Output of a DFT surrogate (not first-principles results)

[ML-r²SCAN+rVV10 with HSE06 band edges] Pm-3n Mo3Ga(100) on Pnma NdBO3(100) (remark: this method failed a lab check; 4f levels left out): Ec − EF at the interface = 2.43 eV
[ML-r²SCAN+rVV10] orthorhombic AgNb₂S₄(010) surface [Imm2, orthorhombic]: surface energy = 0.53 J/m2